Estimates, from a fitted model

# ML-estimated band gap [electron volts]; ML-estimated shear modulus μ [GPa]; ML-estimated average volume per atom [Å³]
MnCu2Ge2O6 | 2.6 33 12.44
O0.3Te2.7Tm2 | 1.1 26 29.7
MnSb2PbSeO7 | 2.5 40 14.58
C2/m Sb2PS2 | 1.4 15 24.6
Li2ZnSnS0.8Se3.2 | 2.1 16 23.8
Ba0.94Ca0.06SiO3 | 6.6 38 15.75
Eu0.5Hg0.5S | 1.7 20 25.3
BiOBr0.49I0.51 | 1.8 22 22.7